formula  functional  remark  low-frequency dielectric constant
melt-quenched amorphous In14W9.4Sn9.1O67.5  ML-DFT (r2SCAN)  a learned potential made the glass  14.7